Surrogate-model predictions

{"compound": "monoclinic ZrO2", "system": "C in place of one O atom paired with an extra, interstitial Na atom", "method": "estimated HSE06", "remark": "shallow levels aren't counted", "distance of the +5/+4 level below the conduction band [eV]": 2.5}